Estimated by a model fitted to DFT

Crystal & Space group & System & Functional & Remark & Result \\
\hline
quartz-type GeO2 & - & 1NN complex of Ga at a site normally held by Ge with the Fe_i defect & ML-estimated HSE06 & - & binding energy associated with Ga_Ge(-1) + Fe_i(+2) → Ga_Ge–Fe_i(+1) 2.25 eV \\
3C-SiC & F-43m & Be on Si's site next to Mg on C's site & ML-predicted HSE06 & shallow levels aren't counted & transition level below conduction band (+2/+1) 1.74 eV \\
ferroelectric orthorhombic HfO2 & - & extra, interstitial F atom beside a Te_O substitution & ML-estimated HSE06 & - & binding energy at E_F = the host's own trapped hole's level 0.93 eV \\
fluorite CaF2 & - & Al at a Ca site paired with K in place of one Ca atom & ML-estimated HSE06 & - & binding energy of the pair in charge state 0 0.79 eV \\
HfZrO4 & Pc & single Al atom replacing Zr and interstitial Li side by side, an ordered alloy & surrogate HSE06 & - & binding energy (positive if they attract) (Al_Zr(0) + Li_i(+1) → Al_Zr–Li_i(+1)) 0.56 eV \\
Si & Fd-3m & interstitial Br diffusion, diamond-cubic, charge -1 & ML-predicted r2SCAN & - & diffusion barrier 1.14 eV \\
cuprite Cu2O & - & +1 state of I(i) & ML-estimated r2SCAN & - & migration barrier 0.34 eV \\
zinc-blende CdTe & - & I occupying one Te site as a nearest neighbour of the F-on-Te substitution & ML-predicted HSE06 & shallow levels aren't counted & transition level below conduction band (+2/0) 0.37 eV \\
alpha-quartz SiO2 & P3221 & complex of As in place of one Si atom and B at a Si site & surrogate HSE06 & shallow levels aren't counted & transition level above valence band (+1/0) 0.73 eV \\
hafnon, HfSiO4 & - & nearest-neighbour configuration of C on the O sublattice and the Mg-on-Hf substitution & ML-estimated HSE06 & shallow levels aren't counted & transition level above valence band (-3/-4) 4.79 eV \\
w-AlN & - & B on the Al sublattice in the first coordination shell of a single As atom replacing N & surrogate HSE06 & - & reaction energy gain for As_N(+1) + B_Al(0) → As_N–B_Al(+1) 1.4 eV \\
MoS2 & P63/mmc & Nb migration by the interstitial mechanism, bulk 2H, charge 0 & estimated HSE06 & - & migration energy 1.54 eV \\